Surrogate-model predictions

## Sr₂Nb₂O₇(010) (Cmc2₁)/CdSnP₂(100) (I-42d) stack
surrogate r2SCAN+rVV10 results
work of separation W_sep: 0.25 J/m2

## PdHg(101) (P4/mmm)/Fe₂O₃(0001) (R-3c) stack
surrogate r2SCAN+rVV10 results
remark: this method failed a lab check: work of separation
work of separation W_sep: 1.39 J/m2

## Cu(111) (Fm-3m)/ZrS(001) (P4/nmm) stack
surrogate r2SCAN+rVV10 results
work of separation W_sep: 1.32 J/m2

## Fm-3m Al(110) on Pnma FeB(210)
surrogate r2SCAN+rVV10 results
work of separation W_sep: 2.42 J/m2

## Ir₂Si(001) (Pnma)/NiSi(011) (Pnma) stack
surrogate r2SCAN+rVV10 results
work of separation W_sep: 3.46 J/m2

## Pd₂Ge(10-10) (P-62m)/LaNi₂(110) (Fd-3m) stack
surrogate r2SCAN+rVV10 results
work of separation W_sep: 3.14 J/m2

## KZnF₃(110) (Pm-3m)/PbTiO₃(100) (P4mm) stack
surrogate r2SCAN+rVV10 results
work of separation W_sep: 1.16 J/m2

## BaMg₂As₂(0001) (P-3m1)/SrTiO₃(110) (Pm-3m) stack
surrogate r2SCAN+rVV10 results
work of separation W_sep: 0.95 J/m2

## CdCl₂(0001) (R-3m)/AgScO₂(01-12) (R-3m) stack
surrogate r2SCAN+rVV10 results
work of separation W_sep: 0.36 J/m2

## TiSi₂(010) (Fddd)/Mg₂NF(100) (I4₁/amd) stack
surrogate r2SCAN+rVV10 results
remark: this method failed a lab check: work of separation
work of separation W_sep: 1.21 J/m2

## TlAgTe(100) (Pnma)/MoTe₂(0001) (P6₃/mmc) stack
surrogate r2SCAN+rVV10 results
work of separation W_sep: 0.31 J/m2

## TiIr₃(111) (Pm-3m)/Ti₂GaN(0001) (P6₃/mmc) stack
surrogate r2SCAN+rVV10 results
work of separation W_sep: 6 J/m2

## MnIr(112) (P4/mmm)/Ti₅Si₃(10-10) (P6₃/mcm) stack
surrogate r2SCAN+rVV10 results
work of separation W_sep: 4.76 J/m2

## Na(110) (Im-3m)/CaTi₂O₄(001) (Cmcm) stack
surrogate r2SCAN+rVV10 results
work of separation W_sep: 0.64 J/m2

## CuGaTe₂(103) (I-42d)/Na₂PtO₂(011) (Immm) stack
surrogate r2SCAN+rVV10 results
work of separation W_sep: 0.62 J/m2

## P63/mmc TaS2(0001) on Cmcm Zr3AlN(010)
surrogate r2SCAN+rVV10 results
work of separation W_sep: 3.24 J/m2

## Pm-3m YPt3(100) on P63/mmc TaS2(0001)
surrogate r2SCAN+rVV10 results
work of separation W_sep: 1.86 J/m2

## C(0001) (P6₃/mmc)/MgTiO₃(0001) (R-3) stack
surrogate r2SCAN+rVV10 results
remark: this method failed a lab check: work of separation
work of separation W_sep: 0.38 J/m2

## ScB₁₂(111) (Fm-3m)/LaAlO₃(0001) (R-3c) stack
surrogate r2SCAN+rVV10 results
remark: this method failed a lab check: work of separation
work of separation W_sep: 1.72 J/m2

## ZrB₁₂(111) (Fm-3m)/SrPd₅(10-10) (P6/mmm) stack
surrogate r2SCAN+rVV10 results
work of separation W_sep: 3.94 J/m2

## BaMoO₃(110) (Pm-3m)/VB₂(10-11) (P6/mmm) stack
surrogate r2SCAN+rVV10 results
work of separation W_sep: 1.63 J/m2

## Fm-3m ZrN(100) on I-42d ZnSnSb2(100)
surrogate r2SCAN+rVV10 results
remark: this method failed a lab check: work of separation
work of separation W_sep: 0.95 J/m2

## CuSe₂(101) (Pnnm)/CaCl₂(010) (Pnnm) stack
surrogate r2SCAN+rVV10 results
remark: this method failed a lab check: work of separation
work of separation W_sep: 0.26 J/m2

## NbAu₂(10-11) (P6/mmm)/SrMg(100) (Pm-3m) stack
surrogate r2SCAN+rVV10 results
work of separation W_sep: 2.64 J/m2